# Machine-learning estimates for materials that may not exist

[ML-r2SCAN] CdTe(110)–PtSn interface: interface energy = 0.78 J m⁻²
[ML-r2SCAN] SnCuO3(110) surface (space group I4/m): VBM depth below vacuum = 6.31 eV
[an ML model of a dielectric-dependent hybrid+SOC] β-Ga1.25Al0.75O3/β-Al1.5In0.25Ga0.25O3 heterojunction, pseudomorphic on β-Al1.25In0.25Ga0.5O3(−201) (remark: this method failed a lab check): conduction band offset E_c(second layer) − E_c(first layer) = 0.42 eV
[ML-r2SCAN with HSE06 band edges] WCu2O4 (space group P-1), iodine substituting for oxygen, in the growth that favours it most (remark: further charges may be stable): midgap formation energy = 2.64 eV
[ML-r2SCAN+rVV10 with HSE06 band edges] monolayer Sb2Te3 on As(01-12) (remark: this method failed a lab check): φ_Bn = -0.04 eV
[ML-HSE06] GaNiZrLi (space group F-43m): predicted energy gap = 1.11 eV
[ML-r2SCAN] InSrAs (space group Pnma): plasma energy = 1.07 eV
[ML-r2SCAN+rVV10] YSe5 (space group Cmcm), Se and Y on each other's sites, charge: 0: swap energy ΔE_swap for two nearby atoms = 1.68 eV
[ML-r2SCAN] Zr6CN2 (space group P-31m), neutral carbon-site vacancy, C-rich: E_form = 2.26 eV
[ML-r2SCAN] amorphous Cu–Y–Si (56 at.% Cu, 35 at.% Y and 9 at.% Si) (remark: a learned potential made the glass): formation energy per atom (E_form) = -0.25 eV atom⁻¹
[ML-r2SCAN+rVV10] Pd(111)/YPO4(100) interface (remark: this method failed a lab check): work of separation = 0.86 J m⁻²
[ML-r2SCAN] K3Cr(O2)4 (space group I-42m), (111) surface: CO adsorption energy (r2SCAN) = -0.79 eV
[ML-r2SCAN with hybrid band edges] Ba2In2O5/4H-SiC heterojunction (remark: a learned potential made the glass; this method failed a lab check): conduction band offset E_c(insulator) − E_c(semiconductor) = -1.27 eV
[ML-PBEsol+U] ScV2O4 (space group P3121) (remark: without LO-TO splitting): highest phonon wavenumber at q = 0 (without LO–TO splitting) = 626 cm-1
[ML-r2SCAN+rVV10 with HSE06 band edges] CaF2(111)/Mg3Sb2(10-11) heterojunction: valence band offset E_v(film) − E_v(substrate) = -6.71 eV
[ML-r2SCAN+rVV10] HgIn2SnAs4 (space group P4/mmm): enthalpy of formation = -0.04 eV atom⁻¹
[ML-r2SCAN+rVV10] monolayer SnO on Ti3C2Cl2: unrelaxed work of separation W_sep = 0.19 J m⁻²
[ML-r2SCAN+rVV10] K2Au3S2I (space group R-3m), (0001) surface: surface energy per unit area = 0.26 J m⁻²
[ML-r2SCAN+rVV10 with HSE06 band edges] P63/mmc Er(0001) on Fdd2 Sr3P4(110) (remark: this method failed a lab check; 4f levels left out): φ_Bn = 0.29 eV
[ML-r2SCAN] martensitic SnNbCo2: bulk modulus B = 138 GPa
[ML-r2SCAN, quasi-harmonic to first order] Ir2LuP2 (space group I4/mmm): r²SCAN orientation-averaged coefficient of linear thermal expansion at room temperature = 9.6 ×10⁻⁶ K⁻¹
[ML-r2SCAN] Cr4V3Ta (space group Pmmm): bulk modulus B = 134 GPa
[ML-r2SCAN+rVV10] Mg2Si(111) deposited on monoclinic ZrO2(110) (remark: this method failed a lab check): work of separation = 1.18 J m⁻²
[ML-r2SCAN] SiO2/HfO2 (amorphous, oxide dipole layer with W/Na = 75/25) (remark: a learned potential made the glass; this method failed a lab check; the HfO2 is largely crystalline): threshold-voltage change (ΔV_TH) = -0.670 V
[ML-r2SCAN] La2Rh2Au3 (space group C2/m), (001) surface: vacuum work function = 3.86 eV
[ML-r2SCAN+rVV10 with HSE06 band edges] ZnTe(100)/LaSF(001) heterojunction: valence band offset E_v(film) − E_v(substrate) = 2.27 eV
[ML-r2SCAN+rVV10 with HSE06 band edges] Mg3ZnTe4 (space group P-43m), Te vacancy (remark: further charges may be stable): (0/1-) defect level above the top of the valence band = 2.48 eV
[ML-r2SCAN] Mo2YN3 (space group P2/m): intrinsic resistivity at 300 K = 72 uOhm cm
[ML-HSE06 on a learned potential's paths] Bi2Te3 (space group P-3c1), Bi migration by the vacancy mechanism, charge: 1, path: the easiest: diffusion barrier = 1.37 eV
[ML-BEEF-vdW, on RPBE's structures] Ga8TiHf(001) surface (space group P4/nmm): E_ads(H) from BEEF-vdW = 0.16 eV
[ML-r2SCAN] ZnAuPt6 (space group Fm-3m): bulk modulus B = 240 GPa
[ML-r2SCAN+rVV10 with HSE06 band edges] CsCuO(110)/GaAs(110) heterojunction: valence band offset E_v(film) − E_v(substrate) = 0.73 eV